Predictions of a model fitted to DFT for known or invented materials (not calculations)

ML-DFT (r2SCAN) run on Ta3SnS (tantalum tin sulfide) (Cmcm, no. 63) finished: estimated bandgap = 0.00 eV
ML-DFT (LDA) run on Ag1 Ga4 Si4 Y2 (Pm, no. 6) finished: estimated bandgap = 0.00 eV